Estimated by a model fitted to DFT

surrogate r²SCAN+rVV10 run on YSi2 (11-20) (P6/mmm)/Ir4Si5 (001) (P2_1/m) finished: separation work = 2.3 J/m²
surrogate r²SCAN+rVV10 run on In (101) (I4/mmm)/VTc (100) (Pm-3m) finished: separation work = 3.5 J/m²
surrogate r²SCAN+rVV10 run on NiSi2 (110) (Fm-3m)/Fe3Si (100) (Fm-3m) finished: separation work = 3.8 J/m²
surrogate r²SCAN+rVV10 run on Nb2GaC (0001) (P6_3/mmc)/YIr2 (110) (Fd-3m) finished: separation work = 5.3 J/m²
surrogate r²SCAN+rVV10 run on P6/mmm MgB2(0001) on Fm-3m Rh(110) finished: separation work = 5 J/m²
surrogate r²SCAN+rVV10 run on Im-3m Na(100) on Pm-3m SrMg(111) finished: separation work = 0.7 J/m²
surrogate r²SCAN+rVV10 run on InGa3N4 (010) (Cm) [wurtzite (11-20)]/InN (10-10) (P6_3mc) finished: separation work = 1.9 J/m²
surrogate r²SCAN+rVV10 run on CdSe (11-20) (P6_3mc)/ZnCO3 (10-14) (R-3c) finished: separation work = 0.3 J/m²
surrogate r²SCAN+rVV10 run on YPt2 (110) (Fd-3m)/YIr2 (100) (Fd-3m) finished: separation work = 3.3 J/m²
surrogate r²SCAN+rVV10 run on P-3m1 Mg3Sb2(10-11) on Pnma BaCl2(001) finished: separation work = 0.6 J/m²
surrogate r²SCAN+rVV10 run on NbSe2 (0001) (P6_3/mmc)/PtAs2 (110) (Pa-3) (remark: this method failed a lab check: work of separation) finished: separation work = 0.7 J/m²
surrogate r²SCAN+rVV10 run on Pt3Sn (111) deposited on LaOCl (001) (matlockite type) (remark: this method failed a lab check: a work of adhesion's change between two substrates) finished: ideal work of separation (W_sep) = 0.5 J/m²
surrogate r²SCAN+rVV10 run on LaPb3 (110) (Pm-3m)/Nb3Ge (110) (Pm-3n) finished: separation work = 2.9 J/m²
surrogate r²SCAN+rVV10 run on PdCoO2 (01-15) (R-3m)/GaSb (111)A (F-43m) (remark: this method failed a lab check: work of separation) finished: separation work = 2.1 J/m²
surrogate r²SCAN+rVV10 run on Ni3Sn4 (100) (C2/m)/FePt (100) (P4/mmm) finished: separation work = 3.7 J/m²
surrogate r²SCAN+rVV10 run on Mo3Te4 (01-12) (R-3)/V3Sb (110) (Pm-3n) finished: separation work = 3.5 J/m²
surrogate r²SCAN+rVV10 run on Na (110) deposited on Pd2Si (10−11) (Fe2P type) (remark: this method has passed no lab check, and failed one on pairs that react) finished: ideal work of separation (W_sep) = 1.5 J/m²
surrogate r²SCAN+rVV10 run on Ca2Pt3O8 (0001) (R-3m)/HfSe2 (0001) (P-3m1) finished: separation work = 0.4 J/m²
surrogate r²SCAN+rVV10 run on TaSi2 (0001) (P6_422)/CsAu (110) (Pm-3m) (remark: this method failed a lab check: work of separation) finished: separation work = 1.1 J/m²
surrogate r²SCAN+rVV10 run on MoO2 (10-1) (P2_1/c)/Bi (01-12) (R-3m) finished: separation work = 0.5 J/m²
surrogate r²SCAN+rVV10 run on Zr (0001) deposited on SrF2 (110) (fluorite type) (remark: this method failed a lab check: a work of adhesion's change between two substrates) finished: ideal work of separation (W_sep) = 0.9 J/m²
surrogate r²SCAN+rVV10 run on CoPt (101) (P4/mmm)/RbNdS2 (0001) (R-3m) (remark: this method failed a lab check: work of separation) finished: separation work = 0.4 J/m²
surrogate r²SCAN+rVV10 run on AuSn (10-11) (P6_3/mmc)/SnS (100) (Pnma) (remark: this method failed a lab check: work of separation) finished: separation work = 0.6 J/m²
surrogate r²SCAN+rVV10 run on AuSn4 (001) (Ccce)/Nb3B2 (100) (P4/mbm) finished: separation work = 2.7 J/m²